Surrogate-model predictions

Task: estimate the estimated r²SCAN+rVV10 result for P4mm BaTiO3(100) on Pnnm In4Se3(010).
Answer: ideal work of separation (W_sep) 0.48 J/m²

Q: What does estimated r²SCAN+rVV10 give for hexagonal Ba4Ta2O9(0001)/cubic CsBr(110)?
A: The ideal work of separation (W_sep) is 0.6 J/m².

Task: estimate the estimated r²SCAN+rVV10 result for orthorhombic ScGe(001)/tetragonal TaO2(110).
Answer: ideal work of separation (W_sep) 1.68 J/m²

Q: What does estimated r²SCAN+rVV10 give for cubic Ir(100)/tetragonal CuAu(001)?
A: The ideal work of separation (W_sep) is 4.68 J/m².

Q: What does estimated r²SCAN+rVV10 give for cubic TiRe(100)/TiO2(100) [P42/mnm] (remark: this method failed a lab check: work of separation)?
A: The ideal work of separation (W_sep) is 2.5 J/m².

Task: estimate the estimated r²SCAN+rVV10 result for cubic CdO(100)/cubic GeTe(100).
Answer: ideal work of separation (W_sep) 0.9 J/m²

Q: What does estimated r²SCAN+rVV10 give for Al(001)/YVO4(100) (remark: this method failed a lab check: a work of adhesion's change between two substrates)?
A: The separation work is 0.78 J/m².

Q: What does estimated r²SCAN+rVV10 give for tetragonal YSi2(001)/cubic LaRh2(111)?
A: The ideal work of separation (W_sep) is 3.31 J/m².

Task: estimate the estimated r²SCAN+rVV10 result for rhombohedral NaNO3(11-20)/trigonal CaZn2P2(0001).
Answer: ideal work of separation (W_sep) 0.44 J/m²

Task: estimate the estimated r²SCAN+rVV10 result for Na(110) on ZnGa2O4(001) (spinel structure) (remark: this method failed a lab check: a work of adhesion's change between two substrates).
Answer: separation work 1.26 J/m²

Q: What does estimated r²SCAN+rVV10 give for orthorhombic NiSi(111)/tetragonal BPO4(100) (remark: this method failed a lab check: work of separation)?
A: The ideal work of separation (W_sep) is 0.55 J/m².

Q: What does estimated r²SCAN+rVV10 give for hexagonal SrAg5(0001)/cubic BaF2(111) (remark: this method failed a lab check: work of separation)?
A: The ideal work of separation (W_sep) is 0.56 J/m².

Task: estimate the estimated r²SCAN+rVV10 result for cubic InTe(100)/orthorhombic CaTi2O4(001).
Answer: ideal work of separation (W_sep) 1.31 J/m²

Task: estimate the estimated r²SCAN+rVV10 result for hexagonal NbB2(10-11)/orthorhombic ZrSi2(001).
Answer: ideal work of separation (W_sep) 2.59 J/m²

Q: What does estimated r²SCAN+rVV10 give for tetragonal YSi2(101)/cubic Al(110)?
A: The ideal work of separation (W_sep) is 1.76 J/m².

Task: estimate the estimated r²SCAN+rVV10 result for rhombohedral Ca2Pt3O8(0001)/rhombohedral NiCl2(0001).
Answer: ideal work of separation (W_sep) 0.53 J/m²